Surrogate-model predictions

surrogate r2SCAN run on ZrO2, Co in interstitial configuration, q = 0, tetragonal finished: migration barrier = 1.43 eV
ML-estimated r2SCAN run on SiC (P63mc), niobium migration by the interstitial mechanism, 4H, charge -1 finished: migration barrier = 2.45 eV
ML-r2SCAN run on C, C-site As with an adjacent C vacancy with charge 0, diamond-cubic finished: migration barrier = 8.18 eV
ML-r2SCAN run on SnO2, As_O + V_O complex in charge state +1, rutile finished: activation energy for migration = 2.5 eV
ML-estimated r2SCAN run on TaC (Fm-3m), Cl_C + V_C complex, rock-salt finished: energy barrier for diffusion (excluding formation) = 3.38 eV
ML-estimated r2SCAN run on YOF, -1 state of As_i, rhombohedral finished: kinetic barrier to long-range diffusion = 1.16 eV
ML-estimated r2SCAN run on polar orthorhombic HfO2, mobile interstitial Fe carrying total charge +1 finished: energy barrier for diffusion (excluding formation) = 2.24 eV
ML-predicted r2SCAN run on zinc-blende ZnTe, -2 state of N_i finished: long-range migration barrier = 1.16 eV
ML-HSE06 hybrid DFT run on bulk 2H-tungsten diselenide (P63/mmc), interstitial vanadium diffusion, q = +3 finished: migration barrier = 1.37 eV
estimated r2SCAN run on GaAs (F-43m), interstitial C atom, q = -1, zinc-blende finished: rate-limiting migration barrier = 0.89 eV
surrogate r2SCAN run on zinc-blende AlAs, Ru in interstitial configuration in the 0 charge state finished: activation energy for migration = 1.07 eV
estimated r2SCAN run on WS2 (P63/mmc), interstitial As with charge -1, bulk 2H finished: migration enthalpy = 1.1 eV
estimated r2SCAN run on GeO2 (P3121), P migration by the interstitial mechanism, α-quartz, charge +3 finished: migration barrier = 1.63 eV
ML-estimated r2SCAN run on orthorhombic Si2N2O, S_int [+1] finished: rate-limiting migration barrier = 0.72 eV
surrogate r2SCAN run on GaN, Mo(i) [0], wurtzite finished: rate-limiting migration barrier = 1.48 eV
ML-predicted r2SCAN run on Ge (Fd-3m), Lu_int [+1], diamond-cubic finished: long-range migration barrier = 1.5 eV